Values estimated by a neural network for possibly hypothetical materials

compound & space group & functional & DOS effective mass m$_d$* of the conduction band [m₀] \\
\hline
K5In5Br6Cl4 & P42mc & ML-r²SCAN+rVV10 & 1.04 \\
Mn$_3$In$_2$Sb$_3$O$_{14}$ & C2/m & ML-r²SCAN+U & 0.32 \\
K4ZnS3 & Cc & ML-r2SCAN & 0.38 \\
TiIrBi & F$\bar{4}$3m & ML-r2SCAN & 0.30 \\
Ca$_2$MgSe$_3$ & Immm & ML-r²SCAN+rVV10 & 0.74 \\
CsNa$_7$Pd$_4$F$_{24}$ & P2$_1$/c & ML-r2SCAN & 13.6 \\
Al$_2$Ga$_3$BBr$_{12}$ & Pnna & ML-r²SCAN+rVV10 & 3.1 \\
Li2LuInSe4 & P2/m & ML-r2SCAN & 0.47 \\
Ca$_2$YAgS$_4$ & P1 & ML-r2SCAN & 0.71 \\
RbCr$_2$AgO$_7$ & P$\bar{1}$ & ML-r2SCAN & 9.2 \\
In$_3$CoF$_7$ & P2$_1$/c & ML-r²SCAN+U+rVV10 & 1.43 \\
CaLaCuS3 & Pnma & ML-r2SCAN & 0.90 \\
K$_2$VOsF$_9$ & P$\bar{3}$m1 & ML-r2SCAN & 24.0 \\
Ca$_3$Al$_2$P$_4$ & Pnnm & ML-r²SCAN+rVV10 & 0.57 \\
C$_8$H$_5$MoNO$_2$S & P$\bar{1}$ & ML-r²SCAN+rVV10 & 6.7 \\
Li$_8$NNb$_7$O$_{24}$ & R3 & ML-r2SCAN & 10.9 \\
Sr$_2$InTaO$_6$ & P2$_1$/c & ML-r2SCAN & 1.12 \\
TlPbF$_2$Br & P$\bar{1}$ & ML-r²SCAN+rVV10 & 0.81 \\
C$_{16}$H$_{13}$O$_3$S$_2$ & P2$_1$ & ML-r²SCAN+rVV10 & 8.0 \\
V$_3$TeI$_4$Br$_3$ & P1 & ML-r²SCAN+U+rVV10 & 5.2 \\
Ba$_3$ZnPtO$_6$ & R$\bar{3}$c & ML-r2SCAN & 11.9 \\
KCaIrH$_6$ & F$\bar{4}$3m & ML-r2SCAN & 1.20 \\
C$_{14}$H$_{20}$CrN$_2$O$_{14}$ & P$\bar{1}$ & ML-r²SCAN+U+rVV10 & 7.2 \\
Rb$_4$InS$_4$ & P4$_2$/nmc & ML-r²SCAN+rVV10 & 5.1 \\